Surrogate-model predictions for possibly hypothetical materials (not first-principles results).

ML-r2SCAN+rVV10 run on Mg5UN5(010) surface (C2/m, No. 12) finished: valence band maximum below the vacuum level = 3.20 eV
ML-r2SCAN with HSE06 band edges run on Nb5Si3 contact to 4H-SiC(000-1) (remark: this method failed a lab check) finished: n-type Schottky barrier = 1.45 eV
ML-PBEsol run on GaPb4 (Im-3) finished: resistivity ρ at 300 K = 43.2 μΩ cm
ML-r2SCAN run on amorphous As79Y17Al4 oxide (remark: a learned potential made the glass) finished: predicted band gap including tail states = 3.47 eV
ML-r2SCAN run on AlVS4 (C2/m, No. 12) finished: B0 = 39.3 GPa
ML-r2SCAN run on Zr (P63/mmc, No. 194), dilute Si solute finished: dissolution energy from the elemental solute = -0.98 eV
ML-r2SCAN run on Mg2Al3Cu3Si10 (P-43m, No. 215) finished: resistivity ρ at 300 K = 38.7 μΩ cm
ML-HSE06+SOC run on InxAl1−xAs (x = 0.75)/Si1−xSnx (x = 0.03125) heterojunction, coherently strained to (110)-oriented Si0.5Ge0.5 (remark: this method failed a lab check) finished: valence band offset (first layer relative to the second layer) = 0.41 eV
ML-r2SCAN+rVV10 with HSE06 band edges run on monolayer MoTe2 on VSe2 (remark: this method failed a lab check) finished: n-type Schottky barrier = 1.18 eV
ML-r2SCAN+rVV10 run on GeC6Pb2H18Cl4 (P21/c), (111) surface finished: surface energy σ = 0.17 J m⁻²
ML-HSE06 run on Cu15Nb2V3S20 (Cc, No. 9) finished: predicted VBM–CBM gap = 1.80 eV
ML-r2SCAN with HSE06 band edges run on RhIn contact to SiGe(110) (remark: this method failed a lab check) finished: n-type Schottky barrier = 0.78 eV
ML-r2SCAN run on Mo2Zr (Cmcm), (130) surface finished: work function Φ = 3.84 eV
ML-r2SCAN run on Sr2Al2Bi2Rh3O16 (Pmmn, No. 59) finished: plasma energy ħω_p = 0.90 eV
ML-r2SCAN run on Sr2SnO4 (Imma, No. 74), neutral V(Sr), μ_Sr at the Sr-rich limit finished: formation energy E_f = 8.98 eV
ML-r2SCAN+rVV10 run on Ni2B(112) with a Ga(010) overlayer (remark: this method failed a lab check) finished: work of separation W_sep = 3.03 J m⁻²
ML-r2SCAN+U run on Cd2Mn3O8 (C2/m, No. 12) (remark: without LO-TO splitting) finished: ω_max(Γ) = 698 cm⁻¹
ML-HSE06+SOC run on InxAl1−xAs (x = 0.9375)/AlxGa1−xSb (x = 0.6875) heterojunction, coherently strained to (001)-oriented InAs (remark: this method failed a lab check) finished: valence band offset (first layer relative to the second layer) = -0.38 eV
an ML model of the study of adsorption in HSE06+D4 (starting from r2SCAN's structures) run on RhAuZn4 (Immm), (001) surface finished: ΔE_ads(CO) at the HSE06-D4 level = -1.05 eV
ML-r2SCAN+rVV10 with HSE06 band edges run on cubic RuSe2(100) grown on cubic RuSi(110) finished: valence band offset (film relative to the substrate) = -1.14 eV
ML-r2SCAN+rVV10 with HSE06 band edges run on cubic NdHg(100)/trigonal B2O3(01-11) (remark: this method failed a lab check; 4f levels left out) finished: n-type Schottky barrier = 2.34 eV
ML-r2SCAN run on Co in Ti at 600 K finished: grain boundary segregation free energy = -0.66 eV
ML-HSE06+SOC run on In0.1875Al0.1875Ga0.625P/InxGa1−xP (x = 0.0625) heterojunction, coherently strained to (001)-oriented GaAs (remark: this method failed a lab check) finished: conduction band offset (second layer relative to the first layer) = -0.07 eV
ML-r2SCAN+rVV10 run on La5Ag5Se6O4 (P21/c), temperature: 300 finished: r2SCAN-BTE orientationally averaged lattice thermal conductivity at 300 K in the isotopically pure limit = 0.78 W/m·K